crystal  space group  method  direct absorption at 589 nm [per μm]
PdAl2I8  C2/m, No. 12  ML-r²SCAN+rVV10 shifted to the HSE06 gap  0.1
Ba7SrMg6ZrS16  P1  ML-r²SCAN+rVV10 shifted to the HSE06 gap  0.0
BaLa2F8  I-42m, No. 121  ML-r²SCAN shifted to the HSE06 gap  0.0
Na2RuSeO6  R3  ML-r²SCAN shifted to the HSE06 gap  0.8
C23H34S3  P1, No. 1  ML-r²SCAN+rVV10 shifted to the HSE06 gap  0.0
Be2SiSeS3  P21, No. 4  ML-r²SCAN shifted to the HSE06 gap  0.0
H4C4SOF2  P-1, No. 2  ML-r²SCAN+rVV10 shifted to the HSE06 gap  0.0
Gd2VO4(PO4)  I4/m  ML-r²SCAN shifted to the HSE06 gap  0.0